Estimates for ideal, clean interfaces

hexagonal Hf(10-11)/monoclinic AlNbO4(20-1) was studied in surrogate r2SCAN+rVV10 (remark: this method failed a lab check: work of separation), where its work per unit area to separate the interface into two free surfaces equals 1.6 J m⁻².
the Cu(001)/SrMoO4(001) interface was studied in surrogate r2SCAN+rVV10 (remark: this method failed a lab check: a work of adhesion's change between two substrates), where its reversible work per unit area to separate the interface into two free surfaces equals 0.7 J m⁻².
Within surrogate r2SCAN+rVV10, cubic MgPd(110)/tetragonal Na2HgO2(110) (remark: this method failed a lab check: work of separation) is found to have a work per unit area to separate the interface into two free surfaces of 1.7 J m⁻².
Fd-3m LuIr2(110) on P63/mmc Tm(0001) was studied in surrogate r2SCAN+rVV10, where its work per unit area to separate the interface into two free surfaces equals 4.5 J m⁻².
Within surrogate r2SCAN+rVV10, tetragonal ZrSiS(001)/cubic AcH2(111) is found to have a work per unit area to separate the interface into two free surfaces of 1.3 J m⁻².
Within surrogate r2SCAN+rVV10, kagome CoSn(20-21)/orthorhombic AlInN2(110) [wurtzite (10-10)] (remark: this method failed a lab check: work of separation) is found to have a work per unit area to separate the interface into two free surfaces of 1.7 J m⁻².
Pm-3n Nb3Sn(100) on I4/mmm Gd2BiO2(001) was studied in surrogate r2SCAN+rVV10, where its work per unit area to separate the interface into two free surfaces equals 3 J m⁻².
Within surrogate r2SCAN+rVV10, hcp Tl(0001)/bcc Na(111) is found to have a work per unit area to separate the interface into two free surfaces of 0.7 J m⁻².
Within surrogate r2SCAN+rVV10, AlB2-type ThNi2(10-10)/orthorhombic La3TaO7(100) (remark: this method failed a lab check: work of separation) is found to have a work per unit area to separate the interface into two free surfaces of 1.5 J m⁻².
Within surrogate r2SCAN+rVV10, fcc Al(111)/hexagonal NbSi2(0001) is found to have a work per unit area to separate the interface into two free surfaces of 3 J m⁻².
tetragonal NbAs(001)/α-V2C(111) was studied in surrogate r2SCAN+rVV10, where its work per unit area to separate the interface into two free surfaces equals 4.5 J m⁻².
Within surrogate r2SCAN+rVV10, cubic LuS(100)/tetragonal AgLaOS(001) (remark: this method failed a lab check: work of separation) is found to have a work per unit area to separate the interface into two free surfaces of 1.4 J m⁻².
enargite-type Cu3PSe4(010)/hexagonal ZnS(10-10) [4H polytype] was studied in surrogate r2SCAN+rVV10, where its work per unit area to separate the interface into two free surfaces equals 0.5 J m⁻².
Within surrogate r2SCAN+rVV10, Pnna GeAsSe(001) on P4/mbm KAlF4(001) is found to have a work per unit area to separate the interface into two free surfaces of 0.1 J m⁻².
Within surrogate r2SCAN+rVV10, R-3 MgPdF6(11-20) on Imma Zn2SnO4(001) [spinel (100)] is found to have a work per unit area to separate the interface into two free surfaces of 1.1 J m⁻².
Within surrogate r2SCAN+rVV10, cubic Ir(110)/tetragonal CuInSe2(110) (remark: this method failed a lab check: work of separation) is found to have a work per unit area to separate the interface into two free surfaces of 2.6 J m⁻².
Within surrogate r2SCAN+rVV10, hexagonal Ta4AlC3(0001)/B2 HoRh(111) is found to have a work per unit area to separate the interface into two free surfaces of 4.1 J m⁻².
Within surrogate r2SCAN+rVV10, β′-TaRu(101)/hexagonal Ni3N(10-11) is found to have a work per unit area to separate the interface into two free surfaces of 4.7 J m⁻².
Within surrogate r2SCAN+rVV10, trigonal Sb2Te(0001)/monoclinic Pd7Se2(001) is found to have a work per unit area to separate the interface into two free surfaces of 1.6 J m⁻².
Within surrogate r2SCAN+rVV10, I-4 Ni3P(101) on Fm-3m Na2Te(111) (remark: this method failed a lab check: work of separation) is found to have a work per unit area to separate the interface into two free surfaces of 0.9 J m⁻².
Pa-3 CuS2(100) on R32 Ni3S2(10-11) was studied in surrogate r2SCAN+rVV10, where its work per unit area to separate the interface into two free surfaces equals 1.3 J m⁻².
Within surrogate r2SCAN+rVV10, Imma Zn2SnO4(001) [spinel (100)] on I-42d CuInTe2(001) is found to have a work per unit area to separate the interface into two free surfaces of 1 J m⁻².
Within surrogate r2SCAN+rVV10, oP10-CrB4(100)/tetragonal AgGaSe2(110) (remark: this method failed a lab check: work of separation) is found to have a work per unit area to separate the interface into two free surfaces of 2.6 J m⁻².
orthorhombic Pd2B(101)/B2 VTc(110) was studied in surrogate r2SCAN+rVV10, where its work per unit area to separate the interface into two free surfaces equals 4.2 J m⁻².
Within surrogate r2SCAN+rVV10, tetragonal Mo2B(101)/tetragonal NbP(103) is found to have a work per unit area to separate the interface into two free surfaces of 3.7 J m⁻².
cubic CoAl(110)/orthorhombic Cs2Se3(110) was studied in surrogate r2SCAN+rVV10 (remark: this method failed a lab check: work of separation), where its work per unit area to separate the interface into two free surfaces equals 1 J m⁻².
hexagonal NiAs(10-11)/cubic HfO2(111) was studied in surrogate r2SCAN+rVV10 (remark: this method failed a lab check: work of separation), where its work per unit area to separate the interface into two free surfaces equals 0.9 J m⁻².
hexagonal Tc(10-11)/hexagonal Cd(0001) was studied in surrogate r2SCAN+rVV10, where its work per unit area to separate the interface into two free surfaces equals 2.8 J m⁻².
Within surrogate r2SCAN+rVV10, Pm-3n Nb3Pt(110) on I-43d Sc4C3(110) (remark: this method failed a lab check: work of separation) is found to have a work per unit area to separate the interface into two free surfaces of 4.2 J m⁻².
tetragonal MgH2(100)/cubic ZnSe(110) was studied in surrogate r2SCAN+rVV10, where its work per unit area to separate the interface into two free surfaces equals 0.6 J m⁻².
Within surrogate r2SCAN+rVV10, cubic V3Sn(100)/δ-NbN(100) is found to have a work per unit area to separate the interface into two free surfaces of 3.1 J m⁻².
Within surrogate r2SCAN+rVV10, the Ni(001)/Sc-terminated ScB2(11−21) interface (remark: this method has passed no lab check, and failed one on pairs that react) is found to have a reversible work per unit area to separate the interface into two free surfaces of 3.9 J m⁻².